compound; space group; case; method; remark; result
La1 O9 Se1 Y3 Zn1; P4/mmm, No. 123; -; ML-r2SCAN; -; shear modulus 67 GPa
Cu2 Mn1 Te2; R3̄m, No. 166; (0001) surface; ML-r2SCAN+rVV10; -; ionization energy 4.72 eV
Ag2 Al1 Hf2 In1 Ni2; P4̄m2, No. 115; -; ML-r2SCAN; -; estimated band gap 0.00 eV
junction between β-Al₁.₂₅In₀.₂₅Ga₀.₅O₃ and β-(AlₓGa₁₋ₓ)₂O₃ (x = 0.125), strained to β-Al₁.₅Ga₀.₅O₃ (2̄01); -; -; an ML model of a dielectric-dependent hybrid+SOC; this method failed a lab check; hole barrier from the first layer into the second -0.03 eV
Bi1 F1 Mo1 O4; P2₁/c, No. 14; -; ML-r2SCAN; -; static dielectric constant 27.8
Si(110) covered by HfGe₂, with P segregation; -; -; ML-r2SCAN; -; interface energy 0.61 J/m²
a-Hf–Al–Zr–O (21.4 at.% Hf, 10.2 at.% Al, 3.5 at.% Zr and 65 at.% O); -; -; ML-r2SCAN+rVV10; a learned potential made the glass; formation energy -3.59 eV/atom
Gd2MgO4; P63/mmc; -; ML-r2SCAN; -; electron effective mass 0.64 electron masses